According to ML-r2SCAN+rVV10 with HSE06 band edges, Ru(0001) in contact with LiYF4(112) has a Schottky barrier height for electrons of 4.23 eV.
According to ML-r²SCAN, the (110) surface of NaTh2Si6N11 (P4bm) has an ionisation energy of 3.67 eV.
At the ML-r2SCAN with hybrid band edges level, the a-B0.7Ga0.3O1.5–InGaAs2 interface (remark: a learned potential made the glass; this method failed a lab check) shows a band offset CBM(B0.7Ga0.3O1.5) − CBM(InGaAs2) of 3.32 eV.
According to ML-r2SCAN with HSE06's shift, amorphous Hf48La29Ti23 oxide (remark: a learned potential made the glass; this method failed a lab check) has a predicted Tauc gap energy E_T of 4.51 eV.
According to an ML model of the study of a defect (r2SCAN, against HSE06's band edges), fluorine in an interstitial position in TiGeO4 (Cmmm, orthorhombic) (remark: further charges may be stable) has a ΔH_f of the defect at E_F = E_VBM + E_g/2 in its most favorable growth limit of 3.97 eV.
At the ML model of a dielectric-dependent hybrid + SOC level, Ca0.5Pb0.5ZrO3/SrHf0.75Sn0.25O3 on Sr0.5Pb0.5HfO3(001) (remark: this method failed a lab check) shows a band offset CBM(SrHf0.75Sn0.25O3) − CBM(Ca0.5Pb0.5ZrO3) of 0.72 eV.
At the ML-r2SCAN+rVV10 level, Np2OF8 (Immm, orthorhombic) shows a hole effective mass m_p* of 19.0 m0.
At the ML-r2SCAN, quasi-harmonic to first order level, Sc2TiO5 (Cmc21, orthorhombic) shows a mean linear thermal expansion coefficient at 300 K from r2SCAN of 5.8 ppm/°C.
At the ML-r²SCAN level, the (001) surface plane of YHf2CuGeO8 (Pnma, orthorhombic) shows an ionisation energy of 5.06 eV.
According to ML-HSE, CaGeSiSe4 (P21/m, monoclinic) has a high-frequency dielectric constant of 6.63.
At the ML-HSE level, K on Ba's site in Ba3V2O8 (R-3m) (remark: further charges may be stable) shows an E(+1/0) - E_VBM of 0.44 eV.
According to ML-r2SCAN+rVV10, BaZnP (C2/m) has an unscreened plasma frequency of 0.86 eV.
At the ML-r²SCAN level, KIn5F8 (P1, triclinic) shows a hole effective mass m_p* of 1.42 m0.
At the ML-HSE level, the thallium vacancy in CsTlNpF6 (P312, trigonal) (remark: further charges may be stable) shows an acceptor ionization energy (0/−1) of 1.16 eV.
According to ML-r²SCAN, Y2Ta2GaSi (Amm2, orthorhombic) has a rigidity modulus of 64 GPa.
At the ML-r²SCAN level, Sc8Al3 (C2/m, monoclinic) shows a K_0 of 68 GPa.